Estimates, from a fitted model

Columns: ML-estimated mean atomic volume [Å³]; ML-estimated T_m [K]; ML-estimated Debye characteristic temperature [kelvins]; ML-estimated compression modulus [GPa]; ML-estimated Youngs modulus [GPa]
YAg(WO4)2 = 12.84, 1428, 312, 120, 102
SrZnAsO4F = 12.97, 1470, 386, 90, 101
GaCl3OF3 = 19.00, 352, 216, 15, 24.8
CuH2Ba2Cl3O2 = 18.98, 896, 210, 32, 34.7
Ba0.194Sr0.776La0.03Eu0.02Sn0.98O3 = 13.46, 2057, 503, 160, 213
YFe6Tl6 = 18.32, 1155, 230, 80, 100
CuH3Ti3O3ClN3 = 11.63, 1167, 406, 75, 89
CuC2V2(OF)6 (R-3) = 12.47, 730, 328, 26, 46.4